Estimated by a model fitted to DFT

When a cubic CoGa(110)/CaFe2O4-type SrY2O4(001) junction is calculated with ML-estimated r2SCAN+rVV10 (remark: this method failed a lab check: work of separation), the interface separation energy is 1.1 J/m2.